Predictions of a model fitted to DFT for real and hypothetical materials (not simulated directly).

With ML-DD-RSH-CAM, we obtain for $\mathrm{Mo_{V}}$ in LuVO$_{4}$ (Cmcm, #63) (remark: further charges may be stable) a (1+/0) CTL above the VBM of 4.96 eV.
With ML-r2SCAN+rVV10 with HSE06 band edges, we obtain for $\mathrm{v_{Al}}$ in CdAl$_{2}$Te$_{4}$ (I$\bar{4}$, #82) (remark: further charges may be stable) a (1+/0) CTL above the VBM of 0.64 eV.
Calculations on $\mathrm{Pt_{Ca}}$ in CaZn$_{3}$O$_{4}$ (Cm, #8) with ML-hybrid DFT (HSE06) (remark: further charges may be stable) yield a (1+/0) CTL above the VBM of 1.70 eV.
With ML-r2SCAN+rVV10 with HSE06 band edges, we obtain for F on S's site in As2S3 (P-1) (remark: further charges may be stable) a (1+/0) CTL above the VBM of 0.96 eV.
Calculations on interstitial Sb in InSbH2Cl8 (P-1) with ML-hybrid DFT (HSE06) (remark: further charges may be stable) yield a (1+/0) CTL above the VBM of 2.24 eV.
With ML-r2SCAN+rVV10 with HSE06 band edges, we obtain for $\mathrm{Te_{i}}$ in MgCa$_{4}$Te$_{5}$ (I$\bar{4}$m2, #119) (remark: further charges may be stable) a (1+/0) CTL above the VBM of 0.46 eV.
Calculations on $\mathrm{F_{O}}$ in CuScO$_{2}$ (R$\bar{3}$m, #166) with ML-r2SCAN with HSE06 band edges (remark: further charges may be stable) yield a (1+/0) CTL above the VBM of 2.68 eV.
Calculations on $\mathrm{v_{O}}$ in BaSiTeO$_{6}$ (P312, #149) with ML-hybrid DFT (HSE06) (remark: further charges may be stable) yield a (1+/0) CTL above the VBM of 2.40 eV.
With ML-hybrid DFT (HSE06), we obtain for Ag on Te's site in GaTe (P63/mmc) (remark: further charges may be stable) a (1+/0) CTL above the VBM of 0.12 eV.
Calculations on $\mathrm{O_{i}}$ in Al$_{4}$SnO$_{8}$ (Pnma, #62) with ML-r2SCAN with HSE06 band edges (remark: further charges may be stable) yield a (1+/0) CTL above the VBM of 1.39 eV.
With ML-hybrid DFT (HSE06), we obtain for $\mathrm{Y_{i}}$ in YRhOsS$_{5}$ (Pca2$_{1}$, #29) (remark: further charges may be stable) a (1+/0) CTL above the VBM of 0.99 eV.
With ML-DD-RSH-CAM, we obtain for $\mathrm{v_{Se}}$ in Sr$_{2}$SiSe$_{4}$ (Ama2, #40) (remark: further charges may be stable) a (1+/0) CTL above the VBM of 1.79 eV.
Calculations on $\mathrm{Te_{i}}$ in Mg$_{4}$Te$_{3}$Se (P$\bar{4}$3m, #215) with ML-hybrid DFT (HSE06) (remark: further charges may be stable) yield a (1+/0) CTL above the VBM of 0.58 eV.
With ML-DD-RSH-CAM, we obtain for $\mathrm{H_{i}}$ in NaLiZnS$_{2}$ (P3m1, #156) (remark: further charges may be stable) a (1+/0) CTL above the VBM of 2.79 eV.
Calculations on $\mathrm{F_{O}}$ in Ti$_{3}$SiO$_{8}$ (C222, #21) with ML-hybrid DFT (HSE06) (remark: further charges may be stable) yield a (1+/0) CTL above the VBM of 3.72 eV.
With ML-r2SCAN with HSE06 band edges, we obtain for a vanadium atom occupying an Y lattice site in YAl$_{3}$N$_{4}$ (Cm, #8) (remark: further charges may be stable) a (1+/0) CTL above the VBM of 2.48 eV.